Surrogate-model predictions

- 4H-SiC, substitutional Sc on the Si site adjacent to substitutional I on the Si site: ML-predicted DFT-HSE06 (remark: shallow levels aren't counted) (+2/+1) double donor level above the valence band 1.46 eV